The numbers that follow are not calculations or measurements: all are machine-learned estimates of what the specified method would give. Some random noise has been added.

Next is Fe(110) on WO$_{3}$(001) (monoclinic tungsten trioxide structure) with nitrogen impurities at 3.7e14 cm⁻² trapped beneath the film (remark: this method failed a lab check: a work of adhesion's change between two substrates), where ML-r2SCAN+rVV10 puts the relaxed interfacial work of separation at 1.9 J m⁻².
In this work, the relaxed separation work for Pd(001) on MoO$_{2}$($\bar{1}$01) (tugarinovite structure) with 4.3e14 atoms/cm² of sulfur where the two meet (remark: this method has passed no lab check, and failed one on pairs that react) at the ML-r2SCAN+rVV10 level is 0.3 J m⁻².
Using ML-r2SCAN, we find that the segregation energy for the Nb_i defect at the buried interface of TaB (relaxed from COD 2310099)-covered Si(110) (remark: an idealized interface) is -1.9 eV.
The ML-HSE06 pairing energy (isolated neutral defects minus neutral pair, positive if bound) for the 1NN complex of the Co_Te substitutional defect with the copper adatom in 1L MoTe$_{2}$ is about 1.95 eV.
For the binding energy Eb (positive = bound) for neutral defects of a pair made of a B-site vacancy and a Sc dopant on a B site in h-BN (P63/mmc), ML-HSE06 yields 3.65 eV.
The table lists the ML-HSE06 pairing energy for neutral defects (> 0 is attractive) for a vacancy of Ge next to interstitial Sc in zinc-blende SiGe (F-43m, an ordered alloy) as 2.52 eV.
ML-r2SCAN puts the segregation energy (final minus initial energy as the dopant leaves the semiconductor interior for the best interface site) for one indium atom in place of a host Si atom at the interface between amorphous B$_{0.9}$Hf$_{0.1}$O$_{1.55}$ and Si(001) (remark: an idealized interface; a learned potential made the glass) at about 0.05 eV.
